ML-HSE06 hybrid DFT gives CdReO4Br [C2/m] an estimated E_gap of 3.60 eV. ML-r2SCAN meta-GGA gives Na3MoO3F3 [R3] a high-frequency dielectric constant of 2.45. ML-r2SCAN+rVV10 gives the LuPdSn (11-20) surface [P-62m] a specific surface energy of 1.47 J/m2. ML-r2SCAN+rVV10 with HSE06 band edges gives monolayer MoTe2 on In(001) (remark: this method failed a lab check) a Φ_Bn of 0.46 eV. ML-r2SCAN+rVV10 gives amorphous Hf62La32Al6 oxide (remark: a learned potential made the glass) a dens. of 8.01 g/cm3. ML-r2SCAN meta-GGA gives Rh9Ir2Mg [P4/mmm] a ΔH_f of -0.09 eV/atom. ML-r2SCAN+rVV10 gives the LaTiSi3 (101) surface [P-4m2] a work function Φ of 3.86 eV. ML-r2SCAN meta-GGA predicts that Li4Si2S5 [P-1] has a hole eff. mass of 1.56 m_e. ML-r2SCAN+rVV10 predicts that Os(0001) on TiO2(101) (anatase structure) (remark: this method failed a lab check) has a W_sep of 1.16 J/m2. ML-r2SCAN meta-GGA predicts that La3Fe3Sn2Ru2 [P-1] has a plasma energy of 1.57 eV. ML-r2SCAN meta-GGA predicts that the (001) surface of TaRe6W3N4 [Pmm2] has a specific surface energy of 1.90 J/m2. ML-HSE06+SOC predicts that the Hg0.25Zn0.75Se0.625Te0.375–InAs1−xPx (x = 0.875) heterointerface, (001) orientation, at the in-plane lattice constant of Zn0.75Cd0.25Te (remark: this method failed a lab check) has a VBO (Hg0.25Zn0.75Se0.625Te0.375 − InAs0.125P0.875) of 0.05 eV. ML-r2SCAN meta-GGA gives sodium tetrabromoaluminate [Pnna] a bulk modulus of 11.0 GPa. ML-HSE06 hybrid DFT gives Ra5N3 [R-3m] an estimated E_gap of 0.00 eV. ML-r2SCAN meta-GGA predicts that LaRh2Cu2B [Cmm2] has a ΔH_f of -0.50 eV/atom. ML-HSE06 hybrid DFT predicts that Ba24V15SbO64 [R3m] has an estimated E_gap of 5.26 eV. ML-HSE06 hybrid DFT gives Tl3V4Cu3O14 [Pna21] a high-frequency dielectric constant of 4.22. ML-r2SCAN+rVV10 predicts that Ca-terminated calcium stannate (010) (orthorhombic perovskite structure) covered by antimony (0001) (remark: this method failed a lab check) has a W_sep of 0.38 J/m2. ML-r2SCAN meta-GGA predicts that Sr2ZnZrS5 [Cmc2_1] has a hole eff. mass of 1.11 m_e. ML-r2SCAN+rVV10 predicts that titanium disilicide (010) (Fddd) covered by lanthanum scandate (100) (Pnma), coincidence cell 2 (remark: this method failed a lab check) has a W_sep of 1.73 J/m2. ML-r2SCAN+rVV10 with HSE06 band edges gives Pm-3m ScPd3(100) on P4/nmm Bi2OS2(001) (remark: this method failed a lab check) a Φ_Bn of -0.40 eV. ML-r2SCAN meta-GGA predicts that silicon (100) with an YPt2 overlayer, with segregated Ca has an interface energy E_int of -0.23 J/m2. ML-r2SCAN+rVV10 predicts that titanium dioxide (100) (P4_2/mnm) covered by tungsten disilicide (001) (I4/mmm) (remark: this method failed a lab check) has a W_sep of 1.48 J/m2. ML-r2SCAN+U predicts that a neutral O vacancy in Y2MgSiO6 [P21] (O-rich) has an E_form of 6.46 eV.